# Machine-learning estimates for materials that may not exist

According to ML-r2SCAN, Rb₃Ce₂YS₆ in No. 12 (at 300 K) has an isotopically pure lattice thermal conductivity of 2.90 W/(m K).